At the ML-HSE06 level, Pr4Li6Rb3SbTe9 (space group Pmc2_1, orthorhombic) (remark: 4f levels left out) shows an estimated E_gap of 1.29 eV. According to ML-r2SCAN+rVV10, a-Zr0.55Mg0.25Ge0.2O1.75 (remark: a learned potential made the glass) has a ΔEf of -3.12 eV atom⁻¹. At the ML-r2SCAN level, an AuPd3(010) slab (space group Imm2, orthorhombic) shows a work function φ of 5.21 eV. According to ML-r2SCAN+rVV10, Cs2MnSnSe4 (space group Fddd) has an estimated E_gap of 1.76 eV. At the ML-r2SCAN with hybrid band edges level, a-Ba0.6Hf0.4O1.4 on top of Ge (remark: a learned potential made the glass; this method failed a lab check) shows a conduction band offset (barrier for electrons) of 2.44 eV. At the ML-r2SCAN+rVV10 with HSE06 band edges level, a Mg(0001) contact to ML SnS2 (remark: this method failed a lab check) shows a barrier height ΦBn of 0.50 eV. According to ML-r2SCAN+rVV10, La3P2Ir5S10 (space group I-4m2, tetragonal) has an estimated E_gap of 0.34 eV. At the ML-r2SCAN level, amorphous Ta45Si37Al18 oxide (remark: a learned potential made the glass) shows an estimated Eg including tail states of 3.76 eV. At the ML-HSE06+SOC level, the interface of Sb with SiGe (Ge content 9.375%) on a (001) Si0.25Ge0.75 substrate (remark: this method failed a lab check) shows a conduction band discontinuity ΔEc (positive if higher in Si0.90625Ge0.09375) of -0.52 eV. At the ML-r2SCAN+rVV10 and HSE06 level, C9H13Cl2N3O4PtS (space group P-1, triclinic) shows an electronic part of the relative permittivity (εel) of 3.01. At the ML-HSE06 level, Dy4AlS8 (space group P6_3/mmc, hexagonal) (remark: 4f levels left out) shows an estimated E_gap of 0.00 eV. At the ML-HSE06+SOC level, Zn0.5Cd0.5Se/In0.5625Ga0.4375As on In0.25Al0.75As(001) (remark: this method failed a lab check) shows a valence band discontinuity ΔEv (positive if higher in Zn0.5Cd0.5Se) of -0.89 eV. At the ML-r2SCANh level, CaMn2AsN (space group C2/m) shows an E_f of -0.88 eV atom⁻¹. At the ML-r2SCAN+rVV10 level, bilayer Hf3Se2 (remark: this method failed a lab check) shows a separation energy per unit area of 0.502 J/m2. At the ML-r2SCAN+rVV10 level, amorphous Ta58Zr23Al13Nb6 oxide (remark: a learned potential made the glass) shows a mass density (ρ) of 6.58 g/cm3. According to ML-r2SCAN, the (112) surface of Zr4MoC4 (space group I4/m) has a surface energy γ of 2.04 J/m2. According to ML-r2SCAN, SnAlTi6 (space group P2_1/m, monoclinic) has an E_f of -0.28 eV atom⁻¹. At the ML-r2SCAN level, amorphous SiO2/HfO2 with an oxide layer of 50% Tc and 50% V (remark: a learned potential made the glass; this method failed a lab check; the HfO2 is largely crystalline) shows a ΔVth of -0.220 V. According to ML-r2SCAN, LaAg2Zn6 (space group P4/mmm) has a Drude plasma energy ħΩ_p of 5.96 eV. According to ML-r2SCAN, Li3AgPa2S6 (space group C2/m) has an E_f of -1.57 eV atom⁻¹. At the ML-r2SCAN level, the (331) surface of TaNbTiOs (space group F-43m) shows a surface energy γ of 2.72 J/m2. At the ML-r2SCAN level, the Mo(Ni) alloy at 900 K shows a ΔG_seg at grain boundaries of -1.18 eV. At the ML-r2SCAN+rVV10 level, the Fe(110)/ZrO2-terminated cubic perovskite-structured BaZrO3(001) interface (remark: this method failed a lab check) shows an interface separation energy of 1.54 J/m2. At the ML-r2SCAN+rVV10 with HSE06 band edges level, β-Li3Sb(110) with a cubic ScAs(100) overlayer, lattice match 2 (remark: this method failed a lab check) shows a barrier height ΦBn of 0.70 eV.